# Output of a DFT surrogate (not first-principles results)

ML-r2SCAN+rVV10 run on Ir(001)/Sr₂TiO₄(001) (K2NiF4 type) interface finished: spacing = 2.36 Å
ML-r2SCAN meta-GGA run on tetragonal Ta₇Y₂Sb₇O₃₈ (P422) finished: electron Frohlich coupling = 2.13
ML-r2SCAN meta-GGA run on HfZrMn2 (Amm2) finished: rms Fermi velocity = 2.49 ×10⁵ m/s
ML-r2SCAN meta-GGA run on tetragonal TaBiO₄ (I4₁/a) finished: hole polaron mass = 3.27 m_e
ML-r2SCAN+rVV10 with HSE06 band edges run on fcc Ag(110) contact on monoclinic Sr₂B₂O₅(001) (remark: this method failed a lab check) finished: hole barrier = 3.60 eV
ML-r2SCAN + spin-orbit coupling run on monoclinic Cs₃SiF₇ (Cm) finished: r2SCAN gap with the coupling = 6.55 eV
ML-r2SCAN meta-GGA run on tetragonal Rh₂FeMn (P4/mmm) finished: log moment slope with log volume = 0.43
ML-r2SCAN meta-GGA run on rhombohedral B₄N (011̄2) surface (R3̄m), from the bulk band edges finished: electron affinity = 3.70 eV
an ML model of an independent-particle absorption spectrum (r2SCAN, shifted to HSE06's gap) run on monoclinic La₆S₁₀O₃₇ (C2/c) finished: refractive index at 589 nm = 1.64
ML-r2SCAN meta-GGA run on Li8SiO6 (I212121), at 300 K finished: lattice thermal diffusivity = 2.11 mm²/s
ML-r2SCAN meta-GGA run on monoclinic Zn₂MnBa₃As₄ (P2₁) finished: isochoric specific heat at 298 K = 0.269 J/(g K)
ML-r2SCAN + spin-orbit coupling run on orthorhombic Ca₂ScPN₄ (Pmn2₁) finished: valence spin splitting coefficient α = 0.0731 eV Å